Values estimated by a neural network for materials that may not exist (not calculations)

We ran ML-HSE06 with spin–orbit coupling on Ga0.5In0.5As/GaSb0.375As0.625, pseudomorphic on GaP0.4375Sb0.5625(110) (remark: this method failed a lab check) and found that its barrier height for holes going from In0.5Ga0.5As to GaAs0.625Sb0.375 is -0.30 eV.
When a Cs2Te5(0 0 1) slab (Cmc2_1) is calculated with ML-r2SCAN+rVV10, the E_surf is 0.23 J/m2.
When amorphous Si68P20Mg12 oxide is calculated with ML-r2SCAN with HSE06's shift (remark: a learned potential made the glass; this method failed a lab check), the predicted Tauc band gap is 7.32 eV.
When GaAs/AlN, pseudomorphic on Al0.625Ga0.375N(10−10) is calculated with ML-HSE06 with spin–orbit coupling (remark: this method failed a lab check), the barrier height for holes going from GaAs to AlN is 1.98 eV.
We ran ML-HSE06 with spin–orbit coupling on Ga0.25Al0.75As/Al0.375In0.625As, pseudomorphic on InP(001) (remark: this method failed a lab check) and found that its barrier height for holes going from Al0.75Ga0.25As to In0.625Al0.375As is -0.07 eV.
We ran ML-DFT (r2SCAN) on BaHfAl17Ni6 (I4/mmm) and found that its ω_p is 3.57 eV.
When a Cu (111) coating on Y2SiO5 (−111) is calculated with ML-r2SCAN+rVV10 (remark: this method failed a lab check), the work of separation W_sep is 0.99 J/m2.
When Cd3HfO6 (R-3) is calculated with ML-DFT (r2SCAN) (remark: without LO-TO splitting), the highest Γ-point phonon frequency is 715 cm^-1.
We ran ML-DFT (r2SCAN) on Sr3RhGa3Ge2 (P-62m) and found that its K_0 is 57 GPa.
We ran ML-DD-r2SCANH on Yb3Si4P6 (P2_1/m) and found that its predicted VBM–CBM gap is 0.76 eV.
We ran ML-DFT (r2SCAN) on a largely disordered Be3W/a-ZrO2 gate stack, interfacial oxygen 2 nm⁻² (remark: a learned potential made the glass; this method failed a lab check) and found that its effective metal work function is 3.81 eV.
When a Ti3AlC2 contact on InP (100) is calculated with ML-DFT (r2SCAN), the γ_int is -1.02 J/m2.
When 1L-GeS in contact with Ru (0001) is calculated with ML-r2SCAN+rVV10 with HSE06 band edges (remark: this method failed a lab check), the n-type SBH is 0.87 eV.
When the amorphous SiO2/HfO2 interface modified by an oxide layer of 50 at.% Ga and 50 at.% La on a cation basis is calculated with ML-DFT (r2SCAN) (remark: a learned potential made the glass; this method failed a lab check; the HfO2 is largely crystalline), the threshold voltage shift is -0.357 V.
When a cubic VH2 (111) contact to hexagonal BeO (10-10) is calculated with ML-r2SCAN+rVV10 with HSE06 band edges (remark: this method failed a lab check), the n-type SBH is 5.21 eV.
When HfMgGa10Au2 (P4/mmm) is calculated with ML-DFT (r2SCAN), the ω_p is 5.73 eV.
We ran ML-DFT (r2SCAN) on Cu2CdSnSeS3 (Cm) and found that its predicted VBM–CBM gap is 0.22 eV.
We ran ML-r2SCAN+rVV10 with HSE06 band edges on an Y (0001) coating on SnO2 (101) and found that its n-type SBH is -0.35 eV.
When a NbSi2 contact on α-Ga2O3 (0001) is calculated with ML-r2SCAN with HSE06 band edges (remark: this method failed a lab check), the n-type SBH is 0.65 eV.
When Pb(001) on YAlO3(100) (orthorhombic perovskite structure) is calculated with ML-r2SCAN+rVV10 (remark: this method failed a lab check), the work of separation W_sep is 0.55 J/m2.
We ran ML-r2SCAN with HSE06's shift on melt-quenched amorphous Si24.9Ca12.2Hf5.1O28.9N28.9 (remark: a learned potential made the glass; this method failed a lab check) and found that its predicted Tauc band gap is 4.29 eV.
We ran ML-r2SCAN with HSE06 band edges on a H vacancy defect in C5H6O4 (P-1) (remark: further charges may be stable) and found that its (0/1-) level relative to the valence band maximum is 2.53 eV.
When a SrIrGa4(0001) slab (P6_3/mmc) is calculated with ML-DFT (r2SCAN), the E_surf is 0.99 J/m2.
We ran ML-DFT (r2SCAN) on a Mo3Ru/a-HfO2 gate stack, interfacial oxygen 7 nm⁻² (remark: a learned potential made the glass; this method failed a lab check) and found that its effective metal work function is 4.57 eV.
We ran ML-DFT (r2SCAN) on a Re3W/a-Al2O3 gate stack (remark: a learned potential made the glass) and found that its unrelaxed work of adhesion is 2.39 J/m2.
We ran ML-r2SCAN with HSE06 band edges on N on O's site in CsSm(CO3)2 (C2/c) (remark: further charges may be stable; 4f levels left out) and found that its (1+/0) level relative to the valence band maximum is 0.48 eV.
We ran ML-HSE06 with spin–orbit coupling on In0.0625Ga0.9375As/Si0.0625Ge0.875Sn0.0625 on Al0.25Ga0.75As(001) (remark: this method failed a lab check) and found that its barrier height for electrons going from In0.0625Ga0.9375As to Si0.0625Ge0.875Sn0.0625 is 0.06 eV.
When cubic Mg3NF3 (100) covered by rhombohedral BaGeF6 (10-10) is calculated with ML-r2SCAN+rVV10 with HSE06 band edges, the barrier height for holes going from BaGeF6 to Mg3NF3 is -4.71 eV.
When K2CaThO4 (P2/m) is calculated with ML-DFT (r2SCAN), the predicted VBM–CBM gap is 4.06 eV.
We ran ML-HSE06 with spin–orbit coupling on In0.8125Al0.125Ga0.0625As/InAs on InP(110) (remark: this method failed a lab check) and found that its barrier height for holes going from In0.8125Al0.125Ga0.0625As to InAs is -0.14 eV.
We ran ML-r2SCAN+rVV10 on La4As3Se (I4_1md) and found that its modulus of rigidity is 42.7 GPa.
When amorphous Ba18Se82 is calculated with ML-DFT (r2SCAN) (remark: a learned potential made the glass), the dielectric constant κ (static) is 13.1.